Neural-network predictions (not calculations).

[ML-r2SCAN meta-GGA] NdBN3H3 (space group P6_3/m): bulk modulus K = 65 GPa
[ML-r2SCAN+rVV10] CuAlSiTe4 (space group I-4): bulk modulus K = 39.0 GPa